Estimates, from a fitted model

Columns: ML-estimated bulk modulus B [GPa]; ML-estimated formation energy [eV per atom]; ML-estimated hardness [GPa]; ML-estimated thermal conductivity [W/mK]
BaHClO is 36.7 -2.39 1.30 1.86
ZrZnO3 is 176 -2.97 9.0 4.60
PdNi3K3Cs2Cl15 is 17.1 -1.49 1.19 0.80
B3Sb0.72Sn0.18 is 125 0.01 17.7 24.3
SrH2O2 is 31.8 -2.01 2.54 8.1
SnSr2B2O7 is 105 -2.87 6.1 3.15
Ni2Te3S8 is 28.5 -0.19 2.42 2.30
monoclinic Cu0.8Ag0.2N3 (C2/m, monoclinic) is 17.4 0.71 2.21 2.15
GdSnAu2 is 97 -0.70 2.15 19.6
Bi0.98S0.02 is 35.0 0.00 0.192 8.4
BaMoS4 is 30.2 -1.19 1.49 1.77
LaN2 is 123 -1.05 8.4 10.1
Li2Si2Mn2O7 is 107 -2.72 5.3 2.86
Fe2AgO5 is 95 -1.06 6.2 3.98
Ag4Cd2Pr2C4O15 is 87 -1.68 3.03 1.02
YbSnGe is 62 -0.62 2.17 18.1